Neural-network predictions (not first-principles results)

ML-r2SCAN+rVV10 with HSE06 band edges run on Fm-3m Pt(100) on Pbca ZnAs(100) (remark: this method failed a lab check) finished: electron injection barrier = 0.9 eV
ML-r2SCAN+rVV10 with HSE06 band edges run on film of Ti8C5(01-15) on InGaP2(100) [zincblende (110)], coincidence cell 2 (remark: this method failed a lab check) finished: electron injection barrier = 0.7 eV
ML-r2SCAN+rVV10 with HSE06 band edges run on film of niobium arsenide (001) on barium oxide (100) (remark: this method failed a lab check) finished: electron injection barrier = 0.1 eV
ML-r2SCAN+rVV10 with HSE06 band edges run on film of Hf2Te(001) on tin dioxide (100) (remark: this method failed a lab check) finished: electron injection barrier = -0.6 eV
ML-r2SCAN+rVV10 with HSE06 band edges run on film of silver subfluoride (01-11) on LaSb5O12(10-14) (remark: this method failed a lab check) finished: electron injection barrier = 2.1 eV
ML-r2SCAN+rVV10 with HSE06 band edges run on film of tantalum dioxide (100) on scandium(III) sulfide (001) (remark: this method failed a lab check) finished: electron injection barrier = 0.3 eV
ML-r2SCAN+rVV10 with HSE06 band edges run on film of CuAu(101) on Cu3VS4(110) (remark: this method failed a lab check) finished: electron injection barrier = 0.9 eV
ML-r2SCAN+rVV10 with HSE06 band edges run on film of vanadium aluminum carbide (0001) on rhombohedral lanthanum aluminate (01-12) (remark: this method failed a lab check) finished: electron injection barrier = 2.1 eV
ML-r2SCAN+rVV10 with HSE06 band edges run on film of Ti3O(0001) on zinc fluoride (100) (remark: this method failed a lab check) finished: electron injection barrier = 0.9 eV
ML-r2SCAN+rVV10 with HSE06 band edges run on I4/mcm Cr5B3(112) on Fm-3m BaS(100) (remark: this method failed a lab check) finished: electron injection barrier = 0.3 eV
ML-r2SCAN+rVV10 with HSE06 band edges run on film of aluminum(111) on sodium chloride (100) (remark: this method failed a lab check) finished: electron injection barrier = 2.8 eV
ML-r2SCAN+rVV10 with HSE06 band edges run on film of NbRu(111) on manganese dioxide (110) (remark: this method failed a lab check) finished: electron injection barrier = 0.1 eV
ML-r2SCAN+rVV10 with HSE06 band edges run on film of aluminum(111) on zinc germanium nitride (100) (remark: this method failed a lab check) finished: electron injection barrier = 1.0 eV
ML-r2SCAN+rVV10 with HSE06 band edges run on Pm-3m NiAl(110) on F-43m ZnSe(100) (remark: this method failed a lab check) finished: electron injection barrier = 1.3 eV
ML-r2SCAN+rVV10 with HSE06 band edges run on P63/mmc Ru(10-10) on Pbcn CaB2O4(101) (remark: this method failed a lab check) finished: electron injection barrier = 3.0 eV
ML-r2SCAN+rVV10 with HSE06 band edges run on film of tantalum(100) on strontium oxide (100) (remark: this method failed a lab check) finished: electron injection barrier = 0.3 eV